Estimates, from a fitted model

# ML-estimated Young modulus [GPa]; ML-estimated modulus of compression [gigapascals]; ML-estimated melting point [K]; ML-estimated Debye temperature [K]; ML-estimated shear modulus μ [GPa]
NbRu2 | 256, 275, 2200, 370, 92
Ba4Sr2CeV4N12 | 114, 92, 1700, 351, 44.7
SmGa2As3O12 | 113, 95, 1400, 417, 44.2
Ti2Hf2C3N | 469, 252, 3400, 652, 198
Ho3Nb0.6Ta0.4O7 | 201, 145, 2300, 427, 80
Co5Pt | 226, 203, 1700, 386, 84
Zr4TiSO4 | 237, 174, 2300, 470, 95
SiN4O12 | 27.5, 16.1, 400, 310, 11.3
Ti6Ru4C7N3 | 374, 274, 2100, 635, 151
Ti0.39Ta0.58Nb0.0075Co0.0225C | 515, 304, 3300, 666, 218
NiH4C5P3 | 21.2, 14.5, 530, 264, 8.5
ZrSi0.8265C0.0435 (space group Fm-3m, No. 225) | 242, 146, 2500, 486, 97
germanium carbide (GeC) (space group Cmc2_1, No. 36) | 367, 200, 1900, 742, 164
Zr2P2C3N | 146, 111, 1600, 427, 58
Zr0.05Ti0.95N0.98 | 457, 299, 3100, 822, 189
In4Ti6SiCo | 159, 120, 1500, 357, 62